ML-r2SCAN predicts that Ca8Rh2Bi3 [Cmmm] has a L* (CIELAB colour) of 71.7. ML-r2SCAN gives SrCaMgPt7 [P4/mmm] a L* (CIELAB colour) of 81.5. ML-r2SCAN gives Ba4SiGe3Au2 [C2/m] a L* (CIELAB colour) of 69.2. ML-r2SCAN predicts that Y4ZrAs5 [I4/m] has a L* (CIELAB colour) of 67.9. ML-r2SCAN predicts that Ti3Zn2In7Pd16 [P4/mmm] has a L* (CIELAB colour) of 80.3. ML-r2SCAN predicts that Nb2CoCu [P4/mmm] has a L* (CIELAB colour) of 79.3. ML-r2SCAN gives Zn8CoAg3Mo [P63/mmc] a L* (CIELAB colour) of 82.5. ML-r2SCAN+rVV10 gives CaLaSb4 [Cmmm] a L* (CIELAB colour) of 77.1.